# Neural-network predictions for possibly hypothetical materials

Within ML-r2SCAN+rVV10 with HSE06 band edges, Fm-3m PbPo(111) with a P6_3mc ZnO(11-20) overlayer is found to have an Ev(ZnO) - Ev(PbPo) of -2.26 eV.
Within ML-r2SCAN+rVV10 with HSE06 band edges, P3_221 SiO2(01-11) with an I4/mmm Ba2SnO4(001) overlayer is found to have an Ev(Ba2SnO4) - Ev(SiO2) of 1.87 eV.
P-3m1 HfS2(0001) with a Fd-3m ZnAl2S4(110) overlayer was studied in ML-r2SCAN+rVV10 with HSE06 band edges, where its Ev(ZnAl2S4) - Ev(HfS2) equals -0.38 eV.
Within ML-r2SCAN+rVV10 with HSE06 band edges, I4mm BaSrTi2O6(110) [perovskite (100)] with a Fd-3m Co3O4(100) overlayer is found to have an Ev(Co3O4) - Ev(BaSrTi2O6) of -0.50 eV.
Within ML-r2SCAN+rVV10 with HSE06 band edges, P63/mmc BaNiO3(11-20) on P-4m2 InGaSb2(001) [zincblende (100)] is found to have an Ev(BaNiO3) - Ev(InGaSb2) of -2.91 eV.
Within ML-r2SCAN+rVV10 with HSE06 band edges, P4/nmm SnO(001) with a P6_3/mmc Li3P(0001) overlayer is found to have an Ev(Li3P) - Ev(SnO) of 0.05 eV.
Within ML-r2SCAN+rVV10 with HSE06 band edges, Fm-3m LiF(100) on P21/m ZrS3(001) is found to have an Ev(LiF) - Ev(ZrS3) of -2.75 eV.
Within ML-r2SCAN+rVV10 with HSE06 band edges, R3m GeTe(11-20) with a C2/m Sc2Si2O7(110) overlayer is found to have an Ev(Sc2Si2O7) - Ev(GeTe) of -4.21 eV.
Fddd Sc2Se3(001) with a P4_2/nmc ZrO2(100) overlayer was studied in ML-r2SCAN+rVV10 with HSE06 band edges, where its Ev(ZrO2) - Ev(Sc2Se3) equals -2.78 eV.
Fm-3m GeTe(110) with a P6_3/mmc BaAgP(0001) overlayer was studied in ML-r2SCAN+rVV10 with HSE06 band edges, where its Ev(BaAgP) - Ev(GeTe) equals 0.38 eV.
Within ML-r2SCAN+rVV10 with HSE06 band edges, P21/m HfSe3(001) on Fm-3m LiI(110) is found to have an Ev(HfSe3) - Ev(LiI) of 0.36 eV.
P63/mmc InGaO3(0001) on P42/mnm TiO2(100) was studied in ML-r2SCAN+rVV10 with HSE06 band edges, where its Ev(InGaO3) - Ev(TiO2) equals -0.57 eV.
Within ML-r2SCAN+rVV10 with HSE06 band edges, F-43m ZnS(100) on P-4m2 Si3Ge(112) [diamond structure (110)] is found to have an Ev(ZnS) - Ev(Si3Ge) of -1.63 eV.
R-3m Sr3V2O8(0001) with an I4_1/amd ScVO4(101) overlayer was studied in ML-r2SCAN+rVV10 with HSE06 band edges, where its Ev(ScVO4) - Ev(Sr3V2O8) equals -0.09 eV.
Within ML-r2SCAN+rVV10 with HSE06 band edges, I4/mmm RbAgO(110) with a P6_3/mmc BN(0001) overlayer is found to have an Ev(BN) - Ev(RbAgO) of -2.37 eV.
F-43m CdTe(100) with a Fm-3m KCl(100) overlayer was studied in ML-r2SCAN+rVV10 with HSE06 band edges, where its Ev(KCl) - Ev(CdTe) equals -3.11 eV.